Rough figures, taken from calculations and perturbed at random.

The predicted binding energy for Mg(B)[+1] + N(B)[+1] -> (Mg(B)–N(B))[+2] (energy cost of separating the pair) for the (Mg(B) + N(B)) complex in hexagonal BN, using approximate HSE06, is 1.27 eV.
Our approximate HSE06 estimate of the binding energy for Fermi level at the conduction band minimum (energy cost of separating the pair) for the (B(Si) + Sn(Si)) complex in low quartz (SiO2) (remark: the host may rearrange around B_Si–Sn_Si(-3); B_Si–Sn_Si(-3) may not be converged) is about 0.32 eV.
Our approximate PBE0 estimate of the binding energy for C(O)[+4] + Mg(Al)[−1] -> (C(O)–Mg(Al))[+3] (energy cost of separating the pair) for the (C(O) + Mg(Al)) complex in α-Al2O3 (remark: the host may rearrange around C_O–Mg_Al(+3); C_O(+4) may not be converged) is 2.3 eV.
Here the binding energy for N(O)[−1] + v(O)[0] -> (N(O)–v(O))[−1] (energy cost of separating the pair) for the (N(O) + v(O)) complex in monoclinic ZrO2 is given by approximate r2SCAN as 0.04 eV.
Within approximate PBE0, the binding energy for Sc(Zr)[0] + Y(Zr)[0] -> (Sc(Zr)–Y(Zr))[0] (energy cost of separating the pair) for the (Sc(Zr) + Y(Zr)) complex in baddeleyite (ZrO2) (remark: the host may rearrange around Sc_Zr–Y_Zr(0)) comes to 1.53 eV.
Q: What is the approximate r2SCAN binding energy for Al(C)[0] + Si(C)[0] -> (Al(C)–Si(C))[0] (energy cost of separating the pair) for the (Al(C) + Si(C)) complex in cubic C (Fd-3m, #227)? A: -1.63 eV.
Q: What is the approximate HSE06 binding energy for Fermi level at the conduction band minimum (energy cost of separating the pair) for the (v(Si) + H(i)) complex in zinc blende SiC (remark: v_Si–H_i can rearrange into a lower defect; v_Si can rearrange into a lower defect)? A: about 3.86 eV.
Density functional theory with approximate HSE06 puts the binding energy for Be(Al)[−1] + v(Al)[−2] -> (Be(Al)–v(Al))[−3] (energy cost of separating the pair) for the (Be(Al) + v(Al)) complex in wurtzite AlN (P6_3mc, #186) (remark: Be_Al–v_Al can rearrange into a lower defect; v_Al can rearrange into a lower defect) at about -0.6 eV.
The approximate r2SCAN data give the binding energy for Ca(Ga)[−1] + Sn(Ga)[+1] -> (Ca(Ga)–Sn(Ga))[0] (energy cost of separating the pair) for Ca on Ga's site next to Sn on Ga's site in beta-Ga2O3 (C2/m) as about 0.2 eV.
For the (C(O) + Y(Hf)) complex in polar orthorhombic HfO2 (Pca2_1, #29), we find the approximate PBE0 binding energy for C(O)[0] + Y(Hf)[−1] -> (C(O)–Y(Hf))[−1] (energy cost of separating the pair) to be about 0.2 eV.
